Surrogate-model predictions

zinc-blende InP, nearest-neighbour pair of the Mg_In substitutional defect and Ge on the In sublattice by ML-HSE06 -> reaction energy gain for Ge_In(+1) + Mg_In(-1) → Ge_In–Mg_In(0) 0.29 eV
α-quartz germanium(IV) oxide, complex formed by a N substitutional on O and a vanadium interstitial defect by ML-HSE06 -> Eb for (N(O)-vanadium(i))^0 from N(O)^-1 + vanadium(i)^+1 (energy released on pairing) 1.75 eV